# Predictions of a model fitted to DFT for known or invented materials

With ML-r2SCAN meta-GGA, we obtain for VN on ZnO(0001) an interface energy of -0.8 J/m².

Calculations on the Rh2FeSn4 (10-11) surface (R-3m) with ML-r2SCAN meta-GGA yield an adsorption energy of H by r2SCAN of -0.2 eV.

With ML-r2SCAN+rVV10, we obtain for Cs2PbThS4 (P2/m) a mean electron effective mass of 0.8 m_e.

With ML-r2SCAN+U, we obtain for Sn2V2O9 (Cmce) a bulk modulus of 81 GPa.